Machine-learning estimates, not calculations

Formula  Space group  System  Method  Remark  Result
diamond-cubic Ge  Fd$\bar{3}$m  defect pair of a substitutional Si dopant and a substitutional Re dopant  surrogate HSE  shallow levels aren't counted  transition level above valence band (+3/+2) 0.06 eV
cubic Y$_2$O$_3$  Ia$\bar{3}$  defect pair of an Y-site vacancy and substitutional Mg on the Y site  surrogate HSE  shallow levels aren't counted  transition level above valence band (0/-1) 1.61 eV